# Values estimated by a neural network for possibly hypothetical materials (not first-principles results)

We ran ML-r2SCAN on Y3Mg3IrSi2 (No. 189) and found that its elastic constant C11 is 141 GPa.
We ran ML-r2SCAN+U on Ni2Mn3O8 (R-3m) and found that its elastic constant C11 is 307 GPa.